hexagonal GaZnMg2Si3As7 (P-6m2), Li_{Zn} center / ML-HSE06 (remark: further charges may be stable) / acceptor ionization energy (0/-) 0.1 eV
tetragonal Hf3GeO8 (I-42m), Nb_{Hf} center / ML-DD-RSH-CAM (remark: further charges may be stable) / acceptor ionization energy (0/-) 5.1 eV